Estimates, from a fitted model

# ML-estimated Young's modulus [GPa]; ML-estimated mean atomic volume [Å³]; ML-estimated nanoindentation hardness [GPa]
Mn1.39Ta1.61: 280 14.6 10
Ti0.27V0.73N: 363 9.1 14
Ta4TiC5 [No. 225]: 523 10.8 27
Hf0.3Ti0.7 [No. 194]: 116 19.1 2.4
LaCo2.04Fe2.96: 111 15.4 4.6
Ge0.86LaNi2P1.14: 162 16.2 5.3
AlBAu: 167 13.3 8
Zr3Li2: 63 22 1.5
W7Al3: 351 15.3 10
Fe2Sr: 66 20 3.3
InIr2Er2: 121 21 5.1
Hf0.2Nb0.8O2: 223 11.7 11
Ge2Sb2O: 39.3 25 3.1
ErGeBS5: 74 19.8 4.0
Ti0.585La0.065Ta0.11V0.24C: 408 10.8 27
Co2NGe4: 188 13.6 7.5
Ba0.92Ni4Sb4.8Sn7.2 [Im-3]: 110 23 4.8
BeTm6O10: 190 13.2 9
Pb0.17Ge0.83Se: 40.1 25 1.2
CuCaO [No. 194]: 112 15.1 5.7
Zr2Sn0.9Ge0.1C: 204 17.5 3.6
Cu2GaMn: 114 13.2 2.6
Cr0.4Ru0.6: 281 13.2 5.1
W2O: 293 12.6 13